Values estimated by a neural network for known or invented materials (not first-principles results).

At the ML-r2SCAN on a learned potential's paths level, Se migration by the vacancy mechanism in BiInSe3 (C2/c) (charge: -2, path: the easiest) shows an activation barrier for hopping of 0.9 eV.
At the ML-r2SCAN with HSE06 band edges level, the interface between ScNi and BAs(001) (remark: this method failed a lab check) shows an n-SBH of 1.0 eV.
At the ML-r2SCAN level, Er15Nb2Ga9 (P4/ncc) shows an enthalpy of formation of -0.5 eV per atom.
According to ML-r2SCAN, a-B₀.₄₂Ge₀.₃₆W₀.₂₂O₂.₀₁ (remark: a learned potential made the glass) has a static k value of 5.6.